{"compound": "Cd₂NiO₄", "space_group": "R3", "method": "ML-r2SCAN+U", "remark": "without LO-TO splitting", "top zone-centre optical mode [cm-1]": 622}
{"compound": "SiSn₇S₁₆", "space_group": "P4₁22", "method": "ML-r2SCAN+rVV10", "remark": "without LO-TO splitting", "top zone-centre optical mode [cm-1]": 429}
{"compound": "Y₃Ti₆W₇N₁₈", "space_group": "I4₁/amd", "method": "ML-r2SCAN", "remark": "without LO-TO splitting", "top zone-centre optical mode [cm-1]": 728}
{"compound": "BiScTe₃", "space_group": "P2₁/c", "method": "ML-r2SCAN", "remark": "without LO-TO splitting", "top zone-centre optical mode [cm-1]": 223}
{"compound": "Sr₃WO₆", "space_group": "R3m", "method": "ML-r2SCAN", "remark": "without LO-TO splitting", "top zone-centre optical mode [cm-1]": 817}
{"compound": "SrAlSi", "space_group": "P-6m2", "method": "ML-r2SCAN", "remark": "without LO-TO splitting", "top zone-centre optical mode [cm-1]": 425}
{"compound": "ScSi₄B₁₈C", "space_group": "C2/m", "method": "ML-r2SCAN", "remark": "without LO-TO splitting", "top zone-centre optical mode [cm-1]": 1137}
{"compound": "Nd2MgCo2Cu2W2O16", "space_group": "P-31c", "method": "ML-r2SCAN+U", "remark": "without LO-TO splitting", "top zone-centre optical mode [cm-1]": 807}
{"compound": "BiRu₂O₈", "space_group": "C2/m", "method": "ML-r2SCAN", "remark": "without LO-TO splitting", "top zone-centre optical mode [cm-1]": 888}
{"compound": "Eu₂MgTaO₆", "space_group": "Pc", "method": "ML-r2SCAN", "remark": "without LO-TO splitting", "top zone-centre optical mode [cm-1]": 757}
{"compound": "Cu₂SO₃", "space_group": "C2/c", "method": "ML-r2SCAN+U", "remark": "without LO-TO splitting", "top zone-centre optical mode [cm-1]": 1004}
{"compound": "Pr₄NS₃Cl₃", "space_group": "P6₃mc", "method": "ML-r2SCAN", "remark": "without LO-TO splitting", "top zone-centre optical mode [cm-1]": 514}